cubic Ni2ZnSi (Fm-3m, #225) by ML-DFT-r2SCAN -> reflectivity at the bottom of the spectral dip 30 %
hexagonal TiNb2C2 (P-62m, #189) by ML-DFT-r2SCAN -> reflectivity at the bottom of the spectral dip 46 %
hexagonal Sm2U2Ti3RhN5 (P-62m, #189) by ML-DFT-r2SCAN -> reflectivity at the bottom of the spectral dip 39 %
rhombohedral TaZn8CoNi3W3 (R-3m, #166) by ML-DFT-r2SCAN -> reflectivity at the bottom of the spectral dip 49 %
Zn8Ir2Pt (Immm) by ML-DFT-r2SCAN -> reflectivity at the bottom of the spectral dip 46 %
PdCu8Sn3 (Cmcm) by ML-DFT-r2SCAN -> reflectivity at the bottom of the spectral dip 58 %
tetragonal Ge2RhSn (P4/mmm, #123) by ML-DFT-r2SCAN -> reflectivity at the bottom of the spectral dip 58 %
monoclinic Al3Si4Ni3PdW (P21/m, #11) by ML-DFT-r2SCAN -> reflectivity at the bottom of the spectral dip 46 %
W4Zr3Cr (P4/mmm) by ML-DFT-r2SCAN -> reflectivity at the bottom of the spectral dip 52 %
Chevrel-phase PbMo6Se8 by ML-DFT-r2SCAN -> reflectivity at the bottom of the spectral dip 40 %
tetragonal CaSnP (P4/nmm, #129) by ML-r2SCAN+rVV10 -> reflectivity at the bottom of the spectral dip 31 %
orthorhombic BaY2In3 (Cmmm, #65) by ML-DFT-r2SCAN -> reflectivity at the bottom of the spectral dip 55 %
BaSrBi5Pd4 (R-3m) by ML-r2SCAN+rVV10 -> reflectivity at the bottom of the spectral dip 40 %
cubic Sr2As (Fm-3m, #225) by ML-r2SCAN+rVV10 -> reflectivity at the bottom of the spectral dip 17 %
tetragonal HfV6Rh (P4/nmm, #129) by ML-DFT-r2SCAN -> reflectivity at the bottom of the spectral dip 53 %
tetragonal ScPtIn2 (I4/mmm, #139) by ML-DFT-r2SCAN -> reflectivity at the bottom of the spectral dip 54 %
tetragonal Na2Si4SnPd4 (P-4, #81) by ML-DFT-r2SCAN -> reflectivity at the bottom of the spectral dip 46 %
monoclinic HfZr4Rh (C2/m, #12) by ML-DFT-r2SCAN -> reflectivity at the bottom of the spectral dip 52 %
rhombohedral Ni4CuPd3 (R-3m, #166) by ML-DFT-r2SCAN -> reflectivity at the bottom of the spectral dip 60 %
monoclinic Sr3MgAl (C2/m, #12) by ML-DFT-r2SCAN -> reflectivity at the bottom of the spectral dip 49 %
triclinic ScBa4Ni5Si5 (P-1, #2) by ML-DFT-r2SCAN -> reflectivity at the bottom of the spectral dip 36 %
orthorhombic Sc4CoN5 (Immm, #71) by ML-DFT-r2SCAN -> reflectivity at the bottom of the spectral dip 29 %
monoclinic Ag2PO4 (P21/m, #11) by ML-DFT-r2SCAN -> reflectivity at the bottom of the spectral dip 4 %
SiAlZn4 (P4/mmm) by ML-DFT-r2SCAN -> reflectivity at the bottom of the spectral dip 67 %